{"compound": "NbSe₂(0001)/GdGaO₃(100) Schottky contact", "method": "ML-r²SCAN+rVV10 with HSE06 band edges", "remark": "this method failed a lab check; 4f levels left out", "Ec − EF at the interface [eV]": 3.83}
{"compound": "RuSn2", "space_group": "Cmce", "system": "Sn and Ru on each other's sites, charge: 0", "method": "ML-DFT-r2SCAN", "formation energy of a close antisite pair [eV]": 2.93}
{"compound": "film of V₂AlC on Si(111)", "method": "ML-DFT-r2SCAN", "energy per unit interface area [J/m2]": 0.47}
{"compound": "C₁₀H₁₆N₆O₆", "space_group": "P2₁/c, no. 14", "method": "ML-DFT-HSE06", "estimated VBM–CBM gap [eV]": 4.45}
{"compound": "InₓGa₁₋ₓP (x = 0.625)–In₀.₁₈₇₅Al₀.₈₁₂₅As₀.₅Sb₀.₅ heterointerface, strained to AlAs₀.₃₇₅Sb₀.₆₂₅ (001)", "method": "ML-HSE06 + spin-orbit coupling", "remark": "this method failed a lab check", "CBO (In₀.₁₈₇₅Al₀.₈₁₂₅As₀.₅Sb₀.₅ − In₀.₆₂₅Ga₀.₃₇₅P) [eV]": 0.71}
{"compound": "LaScO₃–La₀.₅Bi₀.₅Al₀.₂₅Sc₀.₇₅O₃ heterointerface, strained to KTaO₃ (001)", "method": "an ML model of a dielectric-dependent hybrid + spin-orbit coupling", "remark": "this method failed a lab check", "CBO (La₀.₅Bi₀.₅Al₀.₂₅Sc₀.₇₅O₃ − LaScO₃) [eV]": -1.58}
{"compound": "RhAg₇", "space_group": "Fm3̄m, no. 225", "method": "ML-r²SCAN+rVV10", "shear modulus μ [GPa]": 39.1}
{"compound": "AuCu on Si(111), with segregated Hf", "method": "ML-DFT-r2SCAN", "energy per unit interface area [J/m2]": 0.36}
{"compound": "K₂Pt₃Se₄", "space_group": "Fmmm, no. 69", "system": "at 300 K", "method": "ML-r²SCAN+rVV10", "isotopically pure κph [W m-1 K-1]": 1.59}
{"compound": "HfN(100)–single-layer PbI₂ interface", "method": "ML-r²SCAN+rVV10", "ideal work of separation (unrelaxed) [J/m2]": 1.74}
{"compound": "Cs₂ZnAu", "space_group": "Fm3̄m, no. 225", "method": "ML-G0W0 with spin-orbit coupling", "estimated VBM–CBM gap [eV]": 1.43}
{"compound": "TiSc₄N₃", "space_group": "P6₃/mmc, no. 194", "method": "ML-DFT-r2SCAN", "estimated VBM–CBM gap [eV]": 0.00}
{"compound": "Y₄ScInGa₃Sn₃", "space_group": "R3̄m, no. 166", "method": "ML-DFT-r2SCAN", "estimated VBM–CBM gap [eV]": 0.00}
{"compound": "MnFe5SnPd9", "space_group": "Imm2", "method": "ML-DFT-PBEsol", "resistivity ρ at 300 K [uOhm cm]": 10.9}
{"compound": "Y₅Ru₂O₁₂", "space_group": "C2/m, no. 12", "method": "ML-DFT-HSE06", "static εr": 15.4}
{"compound": "Si₁₋ₓGeₓ (x = 0.25)–Si heterointerface, strained to Si₀.₂₅Ge₀.₇₅ (110)", "method": "ML-HSE06 + spin-orbit coupling", "remark": "this method failed a lab check", "VBO (Si₀.₇₅Ge₀.₂₅ − Si) [eV]": 0.13}
{"compound": "Pt₆Zr₃N", "space_group": "Cmc2₁, no. 36", "system": "(041) slab", "method": "ML-DFT-r2SCAN", "E_surf [J/m2]": 1.81}
{"compound": "C6H3N2SBr", "space_group": "P-1", "method": "ML-r²SCAN+rVV10", "effective hole mass [m_e]": 4.5}
{"compound": "HfNbZn4Au18", "space_group": "P-6m2", "method": "ML-DFT-r2SCAN", "formation energy [eV/atom]": -0.15}
{"compound": "single-layer WSe₂/Hf₀.₅Si₀.₅O₁.₄₅N₀.₃₆ interface", "method": "ML-r²SCAN with hybrid band edges", "remark": "a learned potential made the glass; this method failed a lab check", "CBO (Hf₀.₅Si₀.₅O₁.₄₅N₀.₃₆ relative to WSe₂) [eV]": 1.46}
{"compound": "La4Cr6Ir3RhSe18", "space_group": "C2/m", "method": "ML-DFT-HSE06", "estimated VBM–CBM gap [eV]": 0.66}
{"compound": "Na₂ReN₃", "space_group": "Cmc2₁, no. 36", "system": "neutral nitrogen vacancy, N-rich", "method": "ML-DFT-r2SCAN", "E_form [eV]": 2.06}
{"compound": "film of crystalline Sc₃TaC₄ on HfO₂, interfacial oxygen 7 nm⁻²", "method": "ML-DFT-r2SCAN", "remark": "a learned potential made the glass", "work of separation W_sep without relaxation [J/m2]": 2.99}
{"compound": "SrMgLa", "space_group": "Pnma, no. 62", "system": "(210) slab", "method": "ML-DFT-r2SCAN", "E_surf [J/m2]": 0.60}
{"compound": "In₃As₂S", "space_group": "P3̄m1, no. 164", "method": "ML-r²SCAN+rVV10", "bulk modulus B0 [GPa]": 75}
{"compound": "ordered Fe₃Ga₀.₅Al₀.₅", "space_group": "Cmmm, no. 65", "method": "ML-DFT-r2SCAN", "plasma frequency ωp [eV]": 4.89}
{"compound": "VW₃Si", "space_group": "R3m, no. 160", "method": "ML-DFT-r2SCAN", "formation energy [eV/atom]": -0.15}
{"compound": "GaZnTe", "space_group": "P-3m1", "method": "ML-HSE06+D3", "formation energy [eV/atom]": -0.22}
{"compound": "Ba₂YCu₅S₆", "space_group": "C2/c, no. 15", "system": "chlorine incorporated on the sulfur sublattice", "method": "ML-r²SCAN+rVV10 with HSE06 band edges", "remark": "further charges may be stable", "trap level Et − Ev (+/0) [eV]": 1.96}
{"compound": "ZnF₂(110) deposited on TiS₂(0001)", "method": "ML-r²SCAN+rVV10", "remark": "this method failed a lab check", "work of separation per unit area [J/m2]": 0.24}
{"compound": "Al₄HfO₈", "space_group": "C2/m, no. 12", "method": "ML-DFT-r2SCAN", "αV/3 at 300 K [ppm/°C]": 3.4}
{"compound": "amorphous Si₀.₃₉Hf₀.₃₇Al₀.₂₄O₁.₇₂N₀.₁₁", "method": "ML-DFT-r2SCAN", "remark": "a learned potential made the glass", "static dielectric constant ε0": 9.6}